Estimated by a model fitted to DFT

At the ML-r2SCAN level, Be migration by the vacancy mechanism in ZrO2 (P42/nmc) (tetragonal, on Zr's site, paired with a vacancy of Zr, charge -6) shows a migration barrier of 2.14 eV.
At the surrogate HSE06 level, a nearest-neighbor pair of interstitial H and substitutional Fe on the Al sublattice in wurtzite AlN shows an energy gain upon Fe_Al(-1) + H_i(-1) → Fe_Al–H_i(-2) of -0.21 eV.
At the ML-HSE06 level, Nb in place of one Ga atom beside a Be atom occupying a Ga site in β-Ga2O3 (remark: shallow levels aren't counted) shows a ε(+1/0) referenced to the valence band edge of 3.28 eV.
At the ML-estimated HSE06 level, the H_i defect in the first coordination shell of the P_C substitutional defect in diamond shows a binding energy (positive if they attract) (Fermi level at mid-gap) of 0.21 eV.
According to estimated HSE06, an indium atom occupying a hafnium site paired with a V_Hf vacancy in zircon-type HfSiO4 (remark: shallow levels aren't counted) has a 0/-1 level below the conduction band minimum of 5.96 eV.
At the ML-HSE06 level, C substituting P and migrating via a P vacancy [0] in InP (zinc-blende) shows an activation energy for migration of 2.19 eV.
According to ML-estimated HSE06, La on Al's site next to a vacancy of O in θ-Al2O3 (remark: shallow levels aren't counted) has a transition level for 0/-1 relative to the VBM of 6.16 eV.
According to ML-HSE06, a vacancy of O next to interstitial Cu in polar orthorhombic HfO2 has a binding energy evaluated at the conduction band's bottom of 1.15 eV.
According to surrogate HSE06, Cl on the O site next to Ti on the Mg site in rock-salt MgO (remark: shallow levels aren't counted) has a +3/+2 level, VBM-referenced of 2.52 eV.
According to surrogate HSE06, a complex of Se on the O site and a vacant La site in hexagonal La2O3 has a pair binding energy (Se_O(+2) + v_La(-1) → Se_O–v_La(+1)) of 4.13 eV.
At the ML-estimated HSE06 level, a complex of tin substituting for silicon and a C_i interstitial in α-quartz SiO2 (P3221) (remark: shallow levels aren't counted) shows a distance of the -1/-2 level below the conduction band of 2.07 eV.
According to estimated HSE06, interstitial vanadium (V, which isn't a vacancy) next to interstitial vanadium (V, which isn't a vacancy) in diamond cubic Si (Fd-3m) has an E_b (vanadium_i^+ + vanadium_i^+ -> (vanadium_i-vanadium_i)^2+, positive = bound) of 0.7 eV.
According to ML-predicted HSE06, a complex of a Ge atom occupying a Zn site and Ni in place of one Zn atom in zinc-blende ZnSe has a charge-neutral pair binding energy of 0.35 eV.
According to ML-HSE06, the first-neighbour pair formed by the O_Si substitutional defect and Sn on the Si sublattice in 4H-SiC has a complex binding energy for total charge -2 of 0.67 eV.
According to ML-predicted HSE06, In on Ge's site next to Nb on Ge's site in quartz-type GeO2 has a binding energy for In_Ge(+1) + Nb_Ge(+1) → In_Ge–Nb_Ge(+2) of -0.08 eV.
According to ML-estimated HSE06, Ag migration by the interstitial mechanism in Si2N2O (Cmc21) (orthorhombic, charge +2) has a migration barrier of 0.68 eV.
At the surrogate HSE06 level, Be on In's site next to Mo on In's site in bixbyite In2O3 (Ia-3) shows a binding energy (positive if they attract) (Be_In(-1) + Mo_In(+2) → Be_In–Mo_In(+1)) of 1.04 eV.
At the ML-HSE06 level, Ba on Sn's site next to Ca on Sn's site in tetragonal rutile SnO2 (remark: shallow levels aren't counted) shows a thermodynamic charge transition level (0/-1) from the valence band of 1.46 eV.
According to estimated HSE06, a single Hf atom replacing Ga immediately neighbouring the C_Ga substitutional defect in wurtzite GaN (P63mc) has a pair binding energy at total charge 0 of 0.73 eV.
According to ML-estimated HSE06, As substituting for Cd directly beside the Mg_Cd substitutional defect in zinc-blende CdTe (F-43m) has a binding energy (positive if they attract) (Fermi level at the valence band's top) of 0.17 eV.
At the ML-predicted HSE06 level, a nearest-neighbor pair of a vacancy on the indium site and substitutional zirconium on the indium sublattice in crystalline InGaZnO4, with Ga and Zn ordered in rows (remark: shallow levels aren't counted) shows a transition level above valence band (-1/-2) of 1.2 eV.
According to surrogate HSE06, Te at a site normally held by Ge as a nearest neighbour of Au substituting for Ge in diamond-cubic Ge (Fd-3m) has a binding energy (Fermi level at the conduction band's bottom) of 1.66 eV.
At the ML-HSE06 level, Se on As's site next to interstitial Li in zinc-blende GaAs (F-43m) shows a reaction energy gain for Se_As(+1) + Li_i(+1) + 2 e⁻ → Se_As–Li_i(0) of -0.12 eV.
According to estimated HSE06, P on Si's site next to interstitial C in zinc-blende SiGe (F-43m) (an ordered alloy) has a binding energy (positive if they attract) (between neutral defects) of 1.01 eV.